Interstitial H in Lu6Ge4O17 in P2/c (in the growth that favours it most) was studied in ML-r2SCAN with HSE06 band edges (remark: further charges may be stable), where its formation energy (E_F = E_g/2) equals 0.52 eV. Within ML-r2SCAN with HSE06 band edges, a vacancy on the calcium sublattice (V_Ca) in GaCa₃N₃ in No. 123 (at the chemical potential limit most favorable to the defect) (remark: further charges may be stable) is found to have a formation energy (E_F = E_g/2) of 3.39 eV. Interstitial Cd in Si2ON2 in Cmc21 was studied in an ML model of the study of a defect (r2SCAN, against HSE06's band edges) (remark: further charges may be stable), where its defect formation energy at mid-gap under the most favorable growth conditions equals 3.38 eV. Within an ML model of the study of a defect (r2SCAN, against HSE06's band edges), niobium incorporated on the hafnium sublattice (Nb_Hf) in HfSc₂O₅ in No. 36 (remark: further charges may be stable) is found to have a defect formation energy at mid-gap under the most favorable growth conditions of 0.32 eV. Interstitial H in La3Si2Te6 in R-3c was studied in an ML model of the study of a defect (r2SCAN, against HSE06's band edges) (remark: further charges may be stable), where its defect formation energy at mid-gap under the most favorable growth conditions equals 1.06 eV. Pr on Cd's site in Ag2CdSnSe2S2 in Fmm2 (in the growth that favours it most) was studied in ML-r2SCAN+rVV10 with HSE06 band edges (remark: further charges may be stable), where its formation energy (E_F = E_g/2) equals 1.27 eV. Sulfur on the lanthanum site (S_La) in SnZnLa₂S₅ in No. 36 (at the chemical potential limit most favorable to the defect) was studied in ML-r2SCAN with HSE06 band edges (remark: further charges may be stable), where its formation energy (E_F = E_g/2) equals 1.63 eV. Within ML-r2SCAN with HSE06 band edges, barium incorporated on the rubidium sublattice (Ba_Rb) in BiRb₂Cs₄As in No. 187 (at the chemical potential limit most favorable to the defect) (remark: further charges may be stable) is found to have a formation energy (E_F = E_g/2) of 0.02 eV. Mg vacancy in BaCa2MgSi2O8 in P-3 (in the growth that favours it most) was studied in ML-r2SCAN with HSE06 band edges (remark: further charges may be stable), where its formation energy (E_F = E_g/2) equals 0.10 eV. Within ML-r2SCAN with HSE06 band edges, K vacancy in KLaSe4 in P4/nbm (in the growth that favours it most) (remark: further charges may be stable) is found to have a formation energy (E_F = E_g/2) of -0.16 eV. Within an ML model of the study of a defect (r2SCAN+rVV10, against HSE06's band edges), bismuth incorporated on the platinum sublattice (Bi_Pt) in PtPbBr₆ in No. 15 (remark: further charges may be stable) is found to have a defect formation energy at mid-gap under the most favorable growth conditions of 1.00 eV. Carbon incorporated on the selenium sublattice (C_Se) in AgSbTeSe₃ in No. 11 (at the chemical potential limit most favorable to the defect) was studied in ML-r2SCAN+rVV10 with HSE06 band edges (remark: further charges may be stable), where its formation energy (E_F = E_g/2) equals 3.59 eV. Interstitial H in Bi3SbTe6 in P21/m was studied in an ML model of the study of a defect (r2SCAN+rVV10, against HSE06's band edges) (remark: further charges may be stable), where its defect formation energy at mid-gap under the most favorable growth conditions equals 1.28 eV. Boron at an interstitial site (Bᵢ) in Mg₂BaGe₃Te₆ in No. 164 was studied in an ML model of the study of a defect (r2SCAN, against HSE06's band edges) (remark: further charges may be stable), where its defect formation energy at mid-gap under the most favorable growth conditions equals 2.66 eV. Lithium at an interstitial site (Liᵢ) in GeSe₂O₆ in No. 14 (at the chemical potential limit most favorable to the defect) was studied in ML-r2SCAN with HSE06 band edges (remark: further charges may be stable), where its formation energy (E_F = E_g/2) equals 0.91 eV. Indium incorporated on the aluminum sublattice (In_Al) in Al₂CaTe₄ in No. 82 (at the chemical potential limit most favorable to the defect) was studied in ML-r2SCAN+rVV10 with HSE06 band edges (remark: further charges may be stable), where its formation energy (E_F = E_g/2) equals 0.19 eV. Within ML-r2SCAN+rVV10 with HSE06 band edges, carbon incorporated on the oxygen sublattice (C_O) in Ba₃Sb₂O in No. 55 (at the chemical potential limit most favorable to the defect) (remark: further charges may be stable) is found to have a formation energy (E_F = E_g/2) of 4.46 eV. Within ML-r2SCAN with HSE06 band edges, promethium incorporated on the copper sublattice (Pm_Cu) in SnCaCu₂O₄ in No. 121 (at the chemical potential limit most favorable to the defect) (remark: further charges may be stable) is found to have a formation energy (E_F = E_g/2) of 2.36 eV. Fluorine incorporated on the tellurium sublattice (F_Te) in CdTe (cadmium telluride) in No. 186 was studied in an ML model of the study of a defect (r2SCAN, against HSE06's band edges, with one trapped carrier's self-interaction removed) (remark: further charges may be stable), where its defect formation energy at mid-gap under the most favorable growth conditions equals 1.31 eV. Within ML-r2SCAN with HSE06 band edges, a vacancy on the sulfur sublattice (V_S) in Cu₂Al₂Sc₂MgS₈ in No. 2 (at the chemical potential limit most favorable to the defect) (remark: further charges may be stable) is found to have a formation energy (E_F = E_g/2) of 2.70 eV. Selenium on the cadmium site (Se_Cd) in CdMgSe₂ in No. 122 (at the chemical potential limit most favorable to the defect) was studied in ML-r2SCAN+rVV10 with HSE06 band edges (remark: further charges may be stable), where its formation energy (E_F = E_g/2) equals 1.70 eV. Within ML-r2SCAN with HSE06 band edges, Y on Bi's site in Bi3YO6 in R-3 (in the growth that favours it most) (remark: further charges may be stable) is found to have a formation energy (E_F = E_g/2) of 0.20 eV. Lithium at an interstitial site (Liᵢ) in PdSr₃As₂ in No. 62 was studied in an ML model of the study of a defect (r2SCAN+rVV10, against HSE06's band edges) (remark: further charges may be stable), where its defect formation energy at mid-gap under the most favorable growth conditions equals 1.02 eV. The nitrogen self-interstitial (Nᵢ) in Ca₅Ge₂N₆ in No. 12 (at the chemical potential limit most favorable to the defect) was studied in ML-r2SCAN with HSE06 band edges (remark: further charges may be stable), where its formation energy (E_F = E_g/2) equals 2.36 eV.